# Neural-network predictions for known or invented materials (not first-principles results)

Cu3 Sb4 Y3 (space group I-43d), W_Sb, under the most favorable growth conditions for the defect
functional: ML-r2SCAN with HSE06 band edges
remark: further charges may be stable
formation energy with Fermi level in mid gap: 3.9 eV

As20 Bi1 Ga19 (space group I-4), As_Ga, under the most favorable growth conditions for the defect
functional: ML-r2SCAN with HSE06 band edges
remark: further charges may be stable
formation energy with Fermi level in mid gap: 1.7 eV